Estimated by a model fitted to DFT

* NdGa₂(101̄2) [P6/mmm]/Pt₂Si(112) [I4/mmm]: ML-estimated r2SCAN+rVV10 work of separation (WoS) 2.92 J/m²
* Pnma ZrPtGe(100) on F-43m ZnS(110): ML-estimated r2SCAN+rVV10 (remark: this method failed a lab check: work of separation) work of separation (WoS) 2.03 J/m²
* Fe(111) [Im3̄m]/FeSe₂(010) [Pnnm]: ML-estimated r2SCAN+rVV10 (remark: this method failed a lab check: work of separation) work of separation (WoS) 2.26 J/m²
* MoTe₂(0001) [P6₃/mmc]/RuAs₂(010) [Pnnm]: ML-estimated r2SCAN+rVV10 work of separation (WoS) 0.45 J/m²
* Pd₃S(001) [Cmcm]/AuSn(101̄1) [P6₃/mmc]: ML-estimated r2SCAN+rVV10 work of separation (WoS) 2.57 J/m²
* Nb₂C(011̄2) with a Be(0001) overlayer: ML-estimated r2SCAN+rVV10 (remark: this method has passed no lab check, and failed one on pairs that react) interfacial cleavage energy 3.2 J/m²
* Bi₂TeO₅(100) [Aem2]/Ge(100) [Fd3̄m]: ML-estimated r2SCAN+rVV10 work of separation (WoS) 0.72 J/m²
* ZrN(100) [Fm3̄m]/YP(100) [Fm3̄m]: ML-estimated r2SCAN+rVV10 work of separation (WoS) 1.2 J/m²
* LaRh₂(100) [Fd3̄m]/YIr₂(110) [Fd3̄m]: ML-estimated r2SCAN+rVV10 work of separation (WoS) 3.58 J/m²
* Ti₂GaN(0001) [P6₃/mmc]/LaSn₃(111) [Pm3̄m]: ML-estimated r2SCAN+rVV10 work of separation (WoS) 3.24 J/m²
* Cmc21 WP2(010) on P213 RuGe(100): ML-estimated r2SCAN+rVV10 (remark: this method failed a lab check: work of separation) work of separation (WoS) 2.66 J/m²
* Pd(100) [Fm3̄m]/Ag₂BaSnS₄(010) [I222]: ML-estimated r2SCAN+rVV10 (remark: this method failed a lab check: work of separation) work of separation (WoS) 1.81 J/m²
* PdSb₂(111) [Pa3̄]/TiSe₂(0001) [P3̄m1]: ML-estimated r2SCAN+rVV10 work of separation (WoS) 0.93 J/m²
* Ta₂N(101̄0) [P3̄1m]/MoS₂(0001) [R3m]: ML-estimated r2SCAN+rVV10 (remark: this method failed a lab check: work of separation) work of separation (WoS) 1.36 J/m²
* ZrGe(010) [Pnma]/Sr₂SnS₄(100) [Ama2]: ML-estimated r2SCAN+rVV10 (remark: this method failed a lab check: work of separation) work of separation (WoS) 1.11 J/m²
* Fd-3m MgSc2S4(110) on I41/amd TiO2(101): ML-estimated r2SCAN+rVV10 work of separation (WoS) 0.8 J/m²